Machine-learning estimates, not calculations

At the surrogate HSE06 level, the Li_Ge-Sb_Ge complex in diamond-cubic Ge (Fd-3m) shows a binding energy, neutral complex from neutral partners of 1.6 eV.

At the estimated HSE06 level, carbon in place of one oxygen atom paired with chlorine in place of one oxygen atom in bixbyite In2O3 (Ia-3) shows a binding energy with pair and constituents neutral of 0.11 eV.

According to estimated HSE06, the Hf_Al-Na_i complex in α-Al2O3 has a binding energy (positive if they attract) (Hf_Al(+1) + Na_i(+1) → Hf_Al–Na_i(+2)) of -0.3 eV.

According to estimated HSE06, a nearest-neighbor pair of substitutional scandium on the silicon sublattice and platinum substituting for silicon in 4H-SiC has a binding energy of the pair in charge state -3 of -0.67 eV.

At the ML-predicted HSE06 level, a Lu_Hf substitution next to a Ni atom at an interstitial site in monoclinic HfO2 (P21/c) shows a defect-pair binding energy for Lu_Hf(-1) + Ni_i(-2) → Lu_Hf–Ni_i(-3) of -0.11 eV.

According to estimated HSE06, the Ag_Sn-W_Sn pair in rutile SnO2 (P42/mnm) has a neutral-state association energy of 4.79 eV.

According to estimated HSE06, a vacant In site with Na on the Ga sublattice as its nearest neighbour in crystalline InGaZnO4, with Ga and Zn ordered in rows has a binding energy evaluated at the valence band's top of 1.83 eV.

At the surrogate HSE06 level, the Zn_Ga-N_i pair in beta-Ga2O3 (C2/m) shows an equilibrium binding energy at the conduction band's bottom of -0.31 eV.

According to ML-predicted HSE06, Ca on La's site next to Mo on La's site in A-type La2O3 has a complex binding energy, Ca_La(-1) + Mo_La(-1) → Ca_La–Mo_La(-2) of 0.04 eV.

According to estimated HSE06, magnesium in place of one germanium atom beside substitutional lutetium on the germanium sublattice in tetragonal GeO2 has a complex binding energy, Lu_Ge(0) + Mg_Ge(+1) → Lu_Ge–Mg_Ge(+1) of 1.4 eV.

According to ML-estimated HSE06, a vacancy left by a missing O atom adjacent to Cd occupying one Zr site in monoclinic ZrO2 has a binding energy of the neutral pair of 7.04 eV.

At the surrogate HSE06 level, silicon on the oxygen site paired with interstitial lithium in rutile TiO2 (P42/mnm) shows a binding energy (positive if they attract) (between neutral defects) of 0.83 eV.

At the ML-HSE06 level, Mg on Si's site next to Se on N's site in beta-Si3N4 (P63/m) shows a binding energy for Mg_Si(-1) + Se_N(+1) → Mg_Si–Se_N(0) of 1.34 eV.

At the ML-HSE06 level, a single Ti atom replacing Y and the Fe_i defect on neighbouring sites in bixbyite Y2O3 shows a binding energy (positive if they attract) (Ti_Y(-1) + Fe_i(0) → Ti_Y–Fe_i(-1)) of 0.65 eV.

At the estimated HSE06 level, a Fe_B substitution beside Be replacing a B atom in h-BN shows a binding energy (attraction positive) for Be_B(-1) + Fe_B(0) → Be_B–Fe_B(-1) of 0.25 eV.

At the ML-predicted HSE06 level, the nearest-neighbour pair of the F_As substitutional defect and S occupying one As site in zinc-blende GaAs (F-43m) shows a binding energy for all-neutral constituents of 0.55 eV.

According to ML-estimated HSE06, an extra F atom between lattice sites with a single K atom replacing Ga as its nearest neighbour in wurtzite GaN has a neutral-state association energy of 1.7 eV.

According to estimated HSE06, the Be_W-F_Se complex in bulk 2H-WSe2 has a binding energy (positive if they attract) (Be_W(-1) + F_Se(+1) → Be_W–F_Se(0)) of 1.49 eV.

According to surrogate HSE06, the nearest-neighbour configuration of one Na atom in an interstitial position and the O vacancy in α-quartz SiO2 has a complex binding energy, v_O(0) + Na_i(-1) → v_O–Na_i(-1) of 0.97 eV.

At the ML-HSE06 level, an extra, interstitial O atom beside a Cl_i interstitial in diamond cubic Si shows a neutral complex dissociation energy of 0.65 eV.

At the surrogate HSE06 level, B on In's site next to Ga on In's site in zinc-blende InP (F-43m) shows a binding energy of the 0 complex of -0.08 eV.

At the ML-estimated HSE06 level, As on N's site next to Zn on Al's site in wurtzite AlN shows a binding energy at E_F = mid-gap of 0.24 eV.

At the surrogate HSE06 level, a complex of a Be_Si substitution and an extra, interstitial zirconium atom in zircon (ZrSiO4) shows a binding energy (attraction positive) for Be_Si(-2) + Zr_i(+1) → Be_Si–Zr_i(-1) of 1.79 eV.

At the ML-HSE06 level, the Ag_Si-P_Ge pair in SiGe, ordered as zinc blende (the real alloy is random) shows a charge-conserving binding energy for Ag_Si(0) + P_Ge(+1) → Ag_Si–P_Ge(+1) of 0.65 eV.